Machine-learning estimates, not calculations

cubic trivanadium silicide (111)/cubic diiridium phosphide (111) junction / surrogate r2SCAN+rVV10 / ideal work of separation (W$_{sep}$): 5.54 J/m²
P63/m Ti3Se4(10-10) on P63/mcm Mn5Ge3(10-10) / surrogate r2SCAN+rVV10 / ideal work of separation (W$_{sep}$): 1.42 J/m²